* amorphous SiO2–HfO2 dielectric stack incorporating a layer of Ca–Ti–O with cation fractions of 75% Ca and 25% Ti: ML-r²SCAN (remark: a learned potential made the glass; this method failed a lab check; the HfO2 is largely crystalline) threshold shift -0.660 V
* Al5Pd2 (C2/c): ML-r²SCAN formation energy -0.53 eV/atom
* cadmium(II) selenide (P6_3mc), bismuth substitutional on selenium (Bi_Se): an ML model of the study of a defect (r2SCAN+rVV10, against HSE06's band edges, with one trapped carrier's self-interaction removed) (remark: further charges may be stable) defect's formation energy in mid-gap, under the growth that favours it 1.47 eV
* Hf2SiN4 (Pnma), interstitial zinc atom (Zn_i): an ML model of the study of a defect (r2SCAN, against HSE06's band edges) (remark: further charges may be stable) defect's formation energy in mid-gap, under the growth that favours it 2.48 eV
* Mn2ReB4 (Immm), neutral vacant boron site (Vac_B), B-rich: ML-r²SCAN formation energy 0.61 eV
* C4H14Cl2N2O (C2/c): ML-r2SCAN+rVV10 mean electron effective mass 1.11 m_e
* a-Nb0.9Al0.1O2.4 gate dielectric on Si3Ge: ML-r2SCAN with hybrid band edges (remark: a learned potential made the glass; this method failed a lab check) electron barrier 0.34 eV
* Ti2AsTe6 (C2/m): ML-HSE predicted band gap 0.00 eV